Surrogate-model predictions

Q: What does surrogate r2SCAN+rVV10 give for Zr<sub>3</sub>Al<sub>3</sub>C<sub>5</sub> (0001) [P6<sub>3</sub>/mmc] on ZrIr<sub>3</sub> (100) [Pm-3m]?
A: The work of separation is 4.69 J/m².

Q: What does surrogate r2SCAN+rVV10 give for I4/mcm CuAl2(101) on P-3m1 Ti2O(10-10)?
A: The work of separation is 3.48 J/m².

Task: estimate the surrogate r2SCAN+rVV10 result for Cmcm ZrSi2(021) on Pnma Ru2Si(100).
Answer: work of separation 4.74 J/m²

Task: estimate the surrogate r2SCAN+rVV10 result for Im-3m Nb(111) on P-62m TaN(10-11).
Answer: work of separation 3.83 J/m²

Q: What does surrogate r2SCAN+rVV10 give for NaF (100) [Fm-3m] on SnS<sub>2</sub> (0001) [P-3m1]?
A: The work of separation is 0.26 J/m².

Q: What does surrogate r2SCAN+rVV10 give for Co<sub>2</sub>Si (001) [Pnma] on HfIr<sub>3</sub> (111) [Pm-3m]?
A: The work of separation is 4.73 J/m².

Q: What does surrogate r2SCAN+rVV10 give for Re (10-11) [P6<sub>3</sub>/mmc] on LaRh<sub>2</sub> (111) [Fd-3m]?
A: The work of separation is 3.58 J/m².

Q: What does surrogate r2SCAN+rVV10 give for K<sub>2</sub>S (111) [Fm-3m] on ZnTe (111)B [F-43m]?
A: The work of separation is 0.58 J/m².